Approximate values from a learned model for known or invented materials (not first-principles results).

Calculations on monoclinic WBe<sub>2</sub>MgN<sub>4</sub> [P2<sub>1</sub>/c] with ML-r2SCAN+rVV10 yield an effective hole mass of 1.55 m_0. Calculations on orthorhombic BaB<sub>2</sub>O<sub>4</sub> [Pbcn] with ML-r2SCAN+rVV10 yield an effective hole mass of 2.99 m_0. With ML-HSE06 + spin-orbit coupling, we obtain for tetragonal VTiAgO<sub>5</sub> [I4/mmm] an effective hole mass of 3.5 m_0. With ML-r2SCAN, we obtain for monoclinic Ag<sub>4</sub>AuGa<sub>3</sub>S<sub>8</sub>O<sub>32</sub> [C2/m] an effective hole mass of 9.8 m_0. Calculations on C13H12AgN3Mg2 [P-1] with ML-r2SCAN+rVV10 yield an effective hole mass of 4.8 m_0. With ML-r2SCAN, we obtain for cubic NbCrBa<sub>2</sub>O<sub>6</sub> [Fm-3m] an effective hole mass of 3.4 m_0. Calculations on triclinic NbZr<sub>16</sub>Pb<sub>15</sub>O<sub>48</sub> [P1] with ML-r2SCAN yield an effective hole mass of 15.0 m_0. With ML-r2SCAN+rVV10, averaged at 300 K, we obtain for C14H28MnN6O4S2 [P-1] an average hole effective mass of 21.3 m_0. With ML-r2SCAN+rVV10, we obtain for SrB2Se6 [Cmce] an effective hole mass of 0.84 m_0. Calculations on Tl3AgSe2O8 [P-3m1] with ML-r2SCAN yield an effective hole mass of 5.2 m_0. With ML-r2SCAN+rVV10, we obtain for CuNbCO5 [R-3m] an effective hole mass of 10.9 m_0. Calculations on orthorhombic ZrSc<sub>2</sub>S<sub>5</sub> [Pnma] with ML-r2SCAN yield an effective hole mass of 0.68 m_0. Calculations on monoclinic CeNa<sub>2</sub>K<sub>2</sub>Se<sub>4</sub> [C2/m] with ML-r2SCAN+rVV10 yield an effective hole mass of 2.63 m_0. Calculations on monoclinic Sr<sub>2</sub>BeP<sub>2</sub>O<sub>8</sub> [P2<sub>1</sub>/c] with ML-r2SCAN+U yield an effective hole mass of 13.7 m_0. With ML-r2SCAN, we obtain for monoclinic Ag<sub>2</sub>La<sub>3</sub>KSb<sub>3</sub>F<sub>3</sub> [P2<sub>1</sub>/c] an effective hole mass of 0.39 m_0. Calculations on cubic CuBiNa<sub>2</sub>Br<sub>6</sub> [Fm-3m] with ML-r2SCAN+rVV10 yield an effective hole mass of 0.96 m_0. Calculations on LiCl [P4/nmm] with ML-r2SCAN+rVV10, averaged at 300 K yield an average hole effective mass of 1.83 m_0. With ML-HSE06 with spin-orbit coupling where it matters, averaged at 300 K, over all directions, we obtain for monoclinic Sc<sub>2</sub>SrSiO<sub>6</sub> [C2] (carriers: holes) an average hole effective mass (HSE06) of 3.3 m_0. Calculations on monoclinic RbMnF<sub>4</sub>·H<sub>2</sub>O [C2/c] with ML-r2SCAN+U yield an effective hole mass of 15.6 m_0. With ML-r2SCAN+rVV10, we obtain for SrTeBr [C2/m] an effective hole mass of 1.15 m_0. With ML-r2SCAN+rVV10, we obtain for orthorhombic C<sub>11</sub>H<sub>21</sub>AlI<sub>4</sub>N<sub>2</sub> [Cmc2<sub>1</sub>] an effective hole mass of 4.1 m_0. Calculations on monoclinic Sr<sub>3</sub>SO<sub>6</sub> [C2/m] with ML-r2SCAN yield an effective hole mass of 2.60 m_0. Calculations on triclinic CH<sub>4</sub>BaN<sub>6</sub>O<sub>4</sub> [P-1] with ML-r2SCAN+rVV10 yield an effective hole mass of 11.2 m_0. With ML-r2SCAN+U, we obtain for Li4CrGeO6 [C2] an effective hole mass of 4.4 m_0. Calculations on triclinic C<sub>10</sub>H<sub>15</sub>N<sub>3</sub>O<sub>8</sub> [P1] with ML-r2SCAN+rVV10, without spin-orbit coupling, averaged at 300 K, over all directions yield an average hole effective mass of 10.4 m_0. With ML-r2SCAN+rVV10, we obtain for monoclinic ZnAg<sub>2</sub>GeTeSe<sub>3</sub> [Cm] an effective hole mass of 0.51 m_0. Calculations on monoclinic MgSc<sub>2</sub>P<sub>4</sub>O<sub>14</sub> [P2<sub>1</sub>/c] with ML-r2SCAN yield an effective hole mass of 7.4 m_0. With ML-r2SCAN+rVV10, we obtain for trigonal Ga<sub>2</sub>Mn<sub>2</sub>S<sub>5</sub> [P-3m1] an effective hole mass of 1.49 m_0. With ML-r2SCAN, we obtain for orthorhombic PtCuKO<sub>4</sub> [Imma] an effective hole mass of 2.71 m_0. With ML-r2SCAN, we obtain for monoclinic Lu<sub>2</sub>LaN<sub>3</sub> [C2/m] an effective hole mass of 0.57 m_0. Calculations on InSnSiAs [R3m] with ML-r2SCAN+rVV10 yield an effective hole mass of 0.273 m_0. Calculations on orthorhombic Sn<sub>3</sub>HfO<sub>8</sub> [Cmmm] with ML-r2SCAN yield an effective hole mass of 1.68 m_0.